Values estimated by a neural network for real and hypothetical materials (not simulated directly)

Calculations on the (112) face of copper(I) perrhenate (Cmcm) with an ML model of the study of adsorption in HSE06 (starting from r2SCAN's structures) yield an adsorption energy of NH3 by HSE06 of -0.81 eV.

With ML-r2SCAN meta-GGA, we obtain for the (012) face of OsGe (P2_1/c) a surface energy of 1.67 J/m².

With ML-r2SCAN meta-GGA, we obtain for Sn18Pb8CsTe27 (Fm-3m) an energy of formation of -0.36 eV per atom.

Calculations on cubic CuI(110) on a hexagonal LiO(10-12) substrate, fit 3 with ML-r2SCAN+rVV10 (remark: this method failed a lab check) yield a work of separation of 0.54 J/m².